Task: estimate the ML-r2SCAN result for Ba2CaWO6 (space group I4/m, No. 87).
Answer: electron effective mass m* 0.9 mₑ

Q: What does ML-r2SCAN give for CsCa2InF8 (space group P2/m, No. 10)?
A: The electron effective mass m* is 0.8 mₑ.

Q: What does ML-r2SCAN give for Zn3TeO6 (space group R3, No. 146)?
A: The electron effective mass m* is 0.27 mₑ.

Task: estimate the ML-r2SCAN result for Rb5Li2PrP2F16 (space group Pnma, No. 62).
Answer: electron effective mass m* 7 mₑ

Q: What does ML-r2SCAN+U give for Na3Ni2F7 (space group Cmc21, No. 36)?
A: The electron effective mass m* is 12 mₑ.

Task: estimate the ML-r2SCAN+U result for MgMn5Co(PO4)6 (space group P1, No. 1).
Answer: electron effective mass m* 1.9 mₑ

Task: estimate the ML-HSE06 with spin-orbit coupling where it matters, over all directions result for LiNd2IrO6 (space group P-1).
Answer: electron effective mass m* 5 mₑ

Q: What does ML-r2SCAN give for SiAs2O5 (space group Cmc21, No. 36)?
A: The electron effective mass m* is 1.2 mₑ.